Within ML-r2SCAN with HSE06 band edges, interstitial H in RbTmO2 (space group R-3m) (in the growth that favours it most) (remark: further charges may be stable) is found to have a defect formation energy E^f for a mid-gap Fermi level of 1.3 eV.
Zr on Y's site in YCuTe2 (space group C2/m) was studied in ML-HSE (remark: further charges may be stable), where its ε(0/-1) − E$_v$ equals 1.2 eV.
amorphous Si$_{30}$As$_{24}$Te$_{36}$Se$_{10}$ was studied in ML-HSE (remark: a learned potential made the glass), where its estimated E$_g$ (without band tails) equals 1.8 eV.
Within an ML model of a dielectric-dependent hybrid + SOC, SrTiO3/NaNbO3 on K0.5Ag0.5TaO3(001) (remark: this method failed a lab check) is found to have a band offset VBM(SrTiO$_3$) − VBM(NaNbO$_3$) of 0.2 eV.